Sn₃HgSbAs (210) in P2₁/m, no. 11
functional: ML-r2SCAN+rVV10
work function Φ: 4.3 eV

KH₇N₃O₃ in C2/m, no. 12
functional: ML-r2SCAN+rVV10
remark: without LO-TO splitting
ω_max(Γ): 3697 cm⁻¹

amorphous P6Se94
functional: ML-r2SCAN+rVV10
remark: a learned potential made the glass
formation energy E_f: 0.1 eV/atom

YBiGaAlO6 in P21
functional: ML-r2SCAN+U
bulk modulus B0: 191 GPa

In0.9375Al0.0625As0.875Sb0.125/Al0.4375Ga0.5625As0.125Sb0.875 on GaSb(001)
functional: ML-HSE06 + SOC
remark: this method failed a lab check
conduction-band edge of Al₀.₄₃₇₅Ga₀.₅₆₂₅As₀.₁₂₅Sb₀.₈₇₅ above that of In₀.₉₃₇₅Al₀.₀₆₂₅As₀.₈₇₅Sb₀.₁₂₅: 1.1 eV

cubic NiAl(110) grown on scheelite-type ZrGeO₄(001)
functional: ML-r2SCAN+rVV10
remark: this method failed a lab check
interface separation energy: 1.1 J m-2

ScTh₂P₂ON in P1̄, no. 2, thorium on the scandium site, in the growth environment that most promotes this defect
functional: ML-r2SCAN with HSE06 band edges
remark: further charges may be stable
formation energy ΔEf with the Fermi level at the center of the bandgap: 0.0 eV

Cs2ThUS6 in Fm-3m, Ho on Cs's site
functional: ML-DD-RSH-CAM
remark: further charges may be stable; 4f levels left out
(0/-1) defect level above the top of the valence band: 2.1 eV

Bi₂Fe₂Sb₂N in Fmm2, no. 42
functional: ML-GGA-PBEsol
resistivity ρ at 300 K: 73 micro-ohm cm

CuPdAs2O7 in P21, at 300 K
functional: ML-r²SCAN
phonon thermal conductivity of the isotopically pure crystal: 3 W/(m K)

MgGeSe2 in R-3m, (11-23) surface
functional: ML-r2SCAN+rVV10
ionization potential: 4.6 eV

amorphous Ta60Nb30Zr10 oxide
functional: ML-r²SCAN
remark: a learned potential made the glass
εs: 20